Estimates, from a fitted model

For each compound: ML-estimated band gap [electronvolts]; ML-estimated highest zone-center phonon frequency [cm⁻¹]
Mg0.25Be1.75TlBO3F2 | 5.2 1403
Cs0.05SbN0.95O2F6 | 4.9 1726
K3In2Br9 | 3.5 224
W0.37Nb0.63O3 | 3.1 1042
Ag0.8K0.2O | 1.1 567
Pr3AuO6 | 2.3 618
GaAs0.22Sb0.78 | 0.65 248
RbCeS3 | 2.2 385
HgAl2Te4 | 1.8 336
In3Si6N11 [P4bm] | 3.5 1055
LaY1.2Nd1.8S6 | 2.2 338
Cs2Sn(PS3)2 | 2.8 607
NaCe2AgSe4 | 1.7 196
Mg3B4Pb2O11 | 4.3 1342
BaCe2S4 | 2.1 300
Zn(CdSb)2 | 0.28 162